Machine-learning estimates for materials that may not exist (not first-principles results)

Task: estimate the ML-r²SCAN+rVV10 result for amorphous Ge28Te39Se10S23 (remark: a learned potential made the glass).
Answer: elastic modulus 19.0 GPa